These calculated values have been blurred a little, so none is exact

crystal, symmetry, case, method, remark, result
wurtzite aluminium nitride, -, Ge-for-Al substitution complexed with a S-for-N substitution, approximate hybrid DFT (HSE06), -, (2+/0) thermodynamic transition level above the valence band edge 3.73 eV
diamond cubic Si, Fd-3m, Ag on Si's site next to interstitial H, approximate hybrid DFT (HSE06), -, (+/0) thermodynamic transition level above the valence band edge 0.22 eV
sinoite (disilicon dinitride oxide), -, F-for-O substitution complexed with a N vacancy, approximate hybrid DFT (HSE06), F_O–v_N can rearrange into a lower defect; at or just beyond a band edge in HSE06, (2-/3-) thermodynamic transition level above the valence band edge 7.03 eV
ordered Hf₀.₅Zr₀.₅O₂, Pc, "Ga-for-Hf substitution complexed with a W-for-Hf substitution, an ordered alloy", approximate hybrid DFT (HSE06), some electrons of Ga_Hf–W_Hf(-4) may be the host's own; a level of Ga_Hf–W_Hf may be missing, (2-/4-) thermodynamic transition level above the valence band edge 4.86 eV
wurtzite gallium(III) nitride, -, Sc-for-Ga substitution complexed with a Ga vacancy, approximate hybrid DFT (HSE06), Sc_Ga–v_Ga can rearrange into a lower defect, (-/2-) thermodynamic transition level above the valence band edge 1.74 eV
hexagonal boron nitride, -, Al-for-B substitution complexed with B on the N site, approximate hybrid DFT (HSE06), Al_B–B_N(+3) may not be converged, (3+/2+) thermodynamic transition level above the valence band edge 0.71 eV
InGaZnO₄ (indium gallium zinc oxide), P2/m, "Li-for-Zn substitution complexed with Zn on the Ga site, an ordered alloy", approximate hybrid DFT (HSE06), -, (0/-) thermodynamic transition level above the valence band edge 0.36 eV
4H-carborundum, -, C on the Si site complexed with a S-for-C substitution, approximate hybrid DFT (HSE06), C_Si–S_C can rearrange into a lower defect, (+/0) thermodynamic transition level above the valence band edge 2.3 eV
beta-trisilicon tetranitride, -, C-for-Si substitution complexed with a Si vacancy, approximate hybrid DFT (HSE06), the host may rearrange around C_Si–v_Si(-1); the host may rearrange around C_Si–v_Si(-2); C_Si–v_Si can rearrange into a lower defect, (-/2-) thermodynamic transition level above the valence band edge 2.52 eV
C, Fd-3m, interstitial C, approximate hybrid DFT (HSE06), -, (+/0) thermodynamic transition level above the valence band edge 0.89 eV
m-hafnium dioxide, -, Lu-for-Hf substitution complexed with a S-for-O substitution, approximate hybrid DFT (HSE06), a level of Lu_Hf–S_O may be missing, (+/-) thermodynamic transition level above the valence band edge 1.8 eV
cubic indium sesquioxide, -, N-for-O substitution complexed with a H interstitial defect, approximate hybrid DFT (HSE06), N_O–H_i(+4) may not be converged, (4+/3+) thermodynamic transition level above the valence band edge 0.98 eV